Calculated results with some random noise added

Crystal	Space group	Case	Method	Remark	Result
zinc-blende GaAs	-	gallium vacancy next to interstitial hydrogen	approximate HSE06	v_Ga–H_i can rearrange into a lower defect; v_Ga can rearrange into a lower defect	fixed-charge binding energy (q = 0) 1.59 eV
4H-SiC	-	Cl occupying one C site directly beside the Ti-on-Si substitution	approximate HSE06	-	binding energy when E_F lies at mid-gap 1.17 eV
polar orthorhombic HfO2	-	Mg_Hf-Zr_Hf complex	approximate HSE06	the host may rearrange around Mg_Hf(0)	charge-conserving binding energy for Mg_Hf(0) + Zr_Hf(0) → Mg_Hf–Zr_Hf(0) 0.52 eV
θ-Al2O3	-	substitutional silicon on the aluminum sublattice next to the oxygen vacancy	approximate HSE06	-	binding energy associated with Si_Al(-1) + v_O(0) → Si_Al–v_O(-1) 1.54 eV
rhombohedral LaAlO3	R-3c	nearest-neighbour configuration of N on the O sublattice and the N_O substitutional defect	approximate HSE06	-	Fermi-level-dependent binding energy at the valence band's top -0.09 eV
C-type Y2O3	-	Ge on Y's site next to Hf on Y's site	approximate HSE06	-	defect-pair binding energy for Ge_Y(+1) + Hf_Y(+1) → Ge_Y–Hf_Y(+2) 0.04 eV
wurtzite AlN	P63mc	nearest-neighbour configuration of one Zr atom in place of a host Al atom and Y occupying one Al site	approximate HSE06	-	energy gain upon Y_Al(0) + Zr_Al(+1) → Y_Al–Zr_Al(+1) 0 eV
InGaZnO4	P2/m	F on the O sublattice next to substitutional W on the In site, an ordered alloy	approximate HSE06	-	association energy for F_O(+1) + W_In(+2) → F_O–W_In(+3) -0.52 eV
bixbyite In2O3	-	Si_In-F_i pair	approximate HSE06	the host may rearrange around Si_In–F_i(+1); Si_In–F_i can rearrange into a lower defect; F_i can rearrange into a lower defect	binding energy for E_F pinned at mid-gap 0.53 eV
β-Ga2O3	C2/m	Hf occupying one Ga site next to the Al_Ga substitutional defect	approximate HSE06	-	binding energy (positive if they attract) (between neutral defects) 0.66 eV
alpha-quartz GeO2	P3121	vacant O site next to a V_O vacancy	approximate HSE06	v_O–v_O(+2) may not be converged	stabilization energy of the pair in v_O(0) + v_O(+2) → v_O–v_O(+2) 0.87 eV
diamond cubic Si	Fd-3m	In on the Si sublattice in the first coordination shell of an extra Ni atom between lattice sites	approximate HSE06	-	equilibrium binding energy at the conduction band's bottom 0.13 eV
Hf0.5Zr0.5O2 in hafnia's polar orthorhombic form, with Hf and Zr in alternate (001) planes	-	nearest-neighbor pair of Si on the Hf site and F substituting for O	approximate HSE06	-	binding energy (positive if they attract) (F_O(+1) + Si_Hf(0) → F_O–Si_Hf(+1)) 0.51 eV
diamond	-	extra, interstitial H atom beside P substituting for C	approximate HSE06	-	pair binding energy (P_C(+1) + H_i(0) → P_C–H_i(+1)) -0.17 eV
monoclinic ZrO2	P21/c	Ca on Zr's site next to Mg on Zr's site	approximate HSE06	-	charge-conserving binding energy for Ca_Zr(-2) + Mg_Zr(-2) → Ca_Zr–Mg_Zr(-4) -0.67 eV
germanium	-	Bi-on-Ge substitution next to the Ge vacancy	approximate HSE06	-	pair binding energy at total charge -3 1.9 eV
wurtzite GaN	-	Li_Ga-Si_Ga complex	approximate HSE06	-	binding energy (positive if they attract) (between neutral defects) 3 eV
alpha-quartz SiO2	P3221	Zr-on-Si substitution and an interstitial O atom on neighbouring sites	approximate HSE06	-	binding energy (positive if they attract) (Zr_Si(0) + O_i(+1) → Zr_Si–O_i(+1)) 0.48 eV